Machine-learning estimates for known or invented materials (not simulated directly).

Compound & Symmetry & Functional & Sunlight absorbed by an opaque piece [%] \\
\hline
Al4Ba4Ir2Rh3 & R3m, No. 160 & ML-DFT-r2SCAN & 47.5 \\